orthorhombic KSi₂As₂ (Immm), Brᵢ by an ML model of the study of a defect (r2SCAN, against HSE06's band edges) (remark: further charges may be stable) -> ΔHf of the defect at EF = E_VBM + Eg/2 in its most favorable growth limit 1.84 eV
monoclinic NiB₄₈As₈ (Cm), Ru_Ni, in the growth that favours it most by ML-r2SCAN with HSE06 band edges (remark: further charges may be stable) -> E_form (EF at midgap) 1.49 eV
tetragonal Mg₃CdTe₄ (P4̄m2), Li_Mg, in the growth that favours it most by ML-r2SCAN+rVV10 with HSE06 band edges (remark: further charges may be stable) -> E_form (EF at midgap) 0.18 eV
tetragonal bismuth oxyselenide (Bi₂O₂Se) (I4/mmm), Cl_O by an ML model of the study of a defect (r2SCAN, against HSE06's band edges, with one trapped carrier's self-interaction removed) (remark: further charges may be stable) -> ΔHf of the defect at EF = E_VBM + Eg/2 in its most favorable growth limit 1.60 eV
Ba5Se4O (Immm), Ba vacancy, in the growth that favours it most by ML-r2SCAN+rVV10 with HSE06 band edges (remark: further charges may be stable) -> E_form (EF at midgap) 1.43 eV
monoclinic sodium silicide (NaSi) (C2/c), Al_Si, in the growth that favours it most by ML-r2SCAN with HSE06 band edges (remark: further charges may be stable) -> E_form (EF at midgap) 0.99 eV
orthorhombic calcium thiogallate (CaGa₂S₄) (Pnma), La_Ca, in the growth that favours it most by ML-r2SCAN with HSE06 band edges (remark: further charges may be stable) -> E_form (EF at midgap) -0.17 eV
Cu2S (P43212), Cl on S's site, in the growth that favours it most by ML-r2SCAN with HSE06 band edges (remark: further charges may be stable) -> E_form (EF at midgap) 1.18 eV
orthorhombic Ta₂Pd₃Se₈ (Pbam), F_Se, in the growth that favours it most by ML-r2SCAN with HSE06 band edges (remark: further charges may be stable) -> E_form (EF at midgap) 1.23 eV
tetragonal Al₂SbAs (P4̄m2), Sn_Sb, in the growth that favours it most by ML-r2SCAN+rVV10 with HSE06 band edges (remark: further charges may be stable) -> E_form (EF at midgap) 0.56 eV
orthorhombic calcium orthogermanate (Ca₂GeO₄) (Pnma), Naᵢ by an ML model of the study of a defect (r2SCAN, against HSE06's band edges) (remark: further charges may be stable) -> ΔHf of the defect at EF = E_VBM + Eg/2 in its most favorable growth limit 0.14 eV
Rb2LiYSb2 (Ibam), Sr on Rb's site, in the growth that favours it most by ML-r2SCAN+rVV10 with HSE06 band edges (remark: further charges may be stable) -> E_form (EF at midgap) 0.31 eV
orthorhombic MgSiAsP (I2₁2₁2₁), Inᵢ by an ML model of the study of a defect (r2SCAN, against HSE06's band edges) (remark: further charges may be stable) -> ΔHf of the defect at EF = E_VBM + Eg/2 in its most favorable growth limit 2.97 eV
tetragonal Sc₂WO₆ (P4₂/mnm), Re_W, in the growth that favours it most by ML-r2SCAN with HSE06 band edges (remark: further charges may be stable) -> E_form (EF at midgap) -0.07 eV
KNa2BO3 (Pmmn), Be on B's site, in the growth that favours it most by ML-r2SCAN with HSE06 band edges (remark: further charges may be stable) -> E_form (EF at midgap) 0.00 eV
orthorhombic AlGa₇Sb₈ (Imma), V_Sb, in the growth that favours it most by ML-r2SCAN with HSE06 band edges (remark: further charges may be stable) -> E_form (EF at midgap) 2.50 eV
GeSiS4 (I-4), Al on Ge's site, in the growth that favours it most by ML-r2SCAN with HSE06 band edges (remark: further charges may be stable) -> E_form (EF at midgap) 0.19 eV
tetragonal Ga₂BiP (I4̄2d), Nᵢ by an ML model of the study of a defect (r2SCAN+rVV10, against HSE06's band edges) (remark: further charges may be stable) -> ΔHf of the defect at EF = E_VBM + Eg/2 in its most favorable growth limit 3.33 eV
TeO2 (P41212), interstitial H, in the growth that favours it most by ML-r2SCAN with HSE06 band edges (remark: further charges may be stable) -> E_form (EF at midgap) 0.62 eV
rhombohedral Ba₇Zr(YO₃)₆ (R3̄), V_Y, in the growth that favours it most by ML-r2SCAN with HSE06 band edges (remark: further charges may be stable) -> E_form (EF at midgap) 1.24 eV
rhombohedral magnesium titanate (MgTiO₃) (R3c), F_O, in the growth that favours it most by ML-r2SCAN with HSE06 band edges (remark: further charges may be stable) -> E_form (EF at midgap) -0.99 eV
orthorhombic CaZnSnO₄ (Imma), Li_Zn, in the growth that favours it most by ML-r2SCAN with HSE06 band edges (remark: further charges may be stable) -> E_form (EF at midgap) 1.02 eV
tetragonal La₂MoO₆ (I4₁/acd), Hᵢ, in the growth that favours it most by ML-r2SCAN with HSE06 band edges (remark: further charges may be stable) -> E_form (EF at midgap) 0.35 eV
tetragonal KLiO (P4/nmm), V_K, in the growth that favours it most by ML-r2SCAN with HSE06 band edges (remark: further charges may be stable) -> E_form (EF at midgap) -0.47 eV
MgHg3Te4 (P-43m), F on Te's site, in the growth that favours it most by ML-r2SCAN+rVV10 with HSE06 band edges (remark: further charges may be stable) -> E_form (EF at midgap) 1.84 eV
monoclinic MgBe₅P₄ (P2/m), Er_Mg by an ML model of the study of a defect (r2SCAN, against HSE06's band edges) (remark: further charges may be stable) -> ΔHf of the defect at EF = E_VBM + Eg/2 in its most favorable growth limit 0.58 eV
orthorhombic Sr₃AlAs₃ (Cmce), Siᵢ, in the growth that favours it most by ML-r2SCAN+rVV10 with HSE06 band edges (remark: further charges may be stable) -> E_form (EF at midgap) 2.35 eV
tetragonal ZnAl₂GeN₄ (I4̄2m), Fe_Ge by an ML model of the study of a defect (r2SCAN, against HSE06's band edges) (remark: further charges may be stable) -> ΔHf of the defect at EF = E_VBM + Eg/2 in its most favorable growth limit 2.08 eV
Bi2Al4O9 (Pbam), Cl on O's site, in the growth that favours it most by ML-r2SCAN with HSE06 band edges (remark: further charges may be stable) -> E_form (EF at midgap) 1.84 eV
trigonal Ge₂RuSe₄ (P3), vanadium-on-Ge substitution, in the growth that favours it most by ML-r2SCAN+rVV10 with HSE06 band edges (remark: further charges may be stable) -> E_form (EF at midgap) 1.11 eV
orthorhombic BaRh₂Ge₄O₆ (Pbca), Hᵢ, in the growth that favours it most by ML-r2SCAN with HSE06 band edges (remark: further charges may be stable) -> E_form (EF at midgap) 1.09 eV
monoclinic Cs₂CaSnI₆ (P2₁/c), Brᵢ by an ML model of the study of a defect (r2SCAN+rVV10, against HSE06's band edges) (remark: further charges may be stable) -> ΔHf of the defect at EF = E_VBM + Eg/2 in its most favorable growth limit 1.06 eV